Predictions of a model fitted to DFT (not calculations):

Within ML-r²SCAN+U, SrSnF6 [R-3] (at 300 K) is found to have a κ<sub>L</sub> at 100 nm grain size of 0.88 W/m·K.
Within ML-r²SCAN+rVV10 and r²SCAN, MgSc<sub>2</sub>Te<sub>4</sub> [I-4] is found to have a polaron-renormalized hole effective mass of 0.75 m_e.
Within ML-r²SCAN, MnCu<sub>5</sub>Al<sub>2</sub> [P4/mmm] is found to have a volume-normalized absorption cross section of a small nanosphere in water (700–1350 nm) of 4.75 μm²/μm³.
Sr<sub>3</sub>Zn<sub>2</sub>Si<sub>4</sub> [C2/m] was studied in ML-r²SCAN, where its atomisation energy per atom including spin-orbit effects equals 3.50 eV/atom.